Neural-network predictions for possibly hypothetical materials

ML-r²SCAN run on 4H-SiC(000-1)/YIn3 interface finished: interface energy = 1.45 J/m²
ML-r²SCAN run on Ge(111)/TiH2 interface finished: interface energy = 0.94 J/m²
ML-r²SCAN run on In2AsP(001)/Sb interface finished: interface energy = 0.53 J/m²
ML-r²SCAN run on 4H-SiC(0001)/TaMoN interface finished: interface energy = 0.31 J/m²